Zn3Ge4 (R-3m); ML-DFT-PBEsol; bulk modulus 71 GPa
orthorhombic Ga₂MgS₄ (#66), neutral v_S defect, S-rich growth conditions; ML-DFT-r2SCAN; defect formation energy 2.62 eV